# Values estimated by a neural network

According to ML-r²SCAN with HSE06's shift, amorphous In12As8Se80 (remark: a learned potential made the glass; this method failed a lab check) has an estimated Tauc-plot optical bandgap of 1.34 eV.
According to ML-r²SCAN with HSE06's shift, amorphous La76Si24 oxide (remark: a learned potential made the glass; this method failed a lab check) has an estimated Tauc-plot optical bandgap of 5.42 eV.
At the ML-r²SCAN with HSE06's shift level, amorphous 89.5TiO2·5.5Nb2O5·5Ta2O5 (remark: a learned potential made the glass; this method failed a lab check) shows an estimated Tauc-plot optical bandgap of 4.04 eV.
At the ML-r²SCAN with HSE06's shift level, amorphous 82.7SiO2·12.6SrO·2.6Al2O3·2.1B2O3 (remark: a learned potential made the glass; this method failed a lab check) shows an estimated Tauc-plot optical bandgap of 6.93 eV.
According to ML-r²SCAN with HSE06's shift, amorphous 83ZrO2·17MgO (remark: a learned potential made the glass; this method failed a lab check) has an estimated Tauc-plot optical bandgap of 5.17 eV.
According to ML-r²SCAN with HSE06's shift, amorphous Sn39Hf14S47 (remark: a learned potential made the glass; this method failed a lab check) has an estimated Tauc-plot optical bandgap of 1.14 eV.
According to ML-r²SCAN with HSE06's shift, amorphous In28As8Se39Te25 (remark: a learned potential made the glass; this method failed a lab check) has an estimated Tauc-plot optical bandgap of 1.05 eV.
According to ML-r²SCAN with HSE06's shift, amorphous Ge7Si24Te69 (remark: a learned potential made the glass; this method failed a lab check) has an estimated Tauc-plot optical bandgap of 0.95 eV.
At the ML-r²SCAN with HSE06's shift level, amorphous B46Al33Ta11P10 oxide (remark: a learned potential made the glass; this method failed a lab check) shows an estimated Tauc-plot optical bandgap of 5.54 eV.
At the ML-r²SCAN with HSE06's shift level, amorphous 63.3HfO2·26.6B2O3·10.1SiO2 (remark: a learned potential made the glass; this method failed a lab check) shows an estimated Tauc-plot optical bandgap of 5.92 eV.
At the ML-r²SCAN with HSE06's shift level, amorphous Si0.96B0.04O0.909N0.714 (remark: a learned potential made the glass; this method failed a lab check) shows an estimated Tauc-plot optical bandgap of 5.17 eV.
According to ML-r²SCAN with HSE06's shift, amorphous 92Nb2O5·8Bi2O3 (remark: a learned potential made the glass; this method failed a lab check) has an estimated Tauc-plot optical bandgap of 4.06 eV.